formula & space group & method & result \\
\hline
Cr₂GaInO₆ & R3, No. 146 & ML-r²SCAN+U & incompressibility 216 GPa \\
Be₄Y₂Li₂SrH₁₈ & C2, No. 5 & ML-r2SCAN & E_form -0.40 eV/atom \\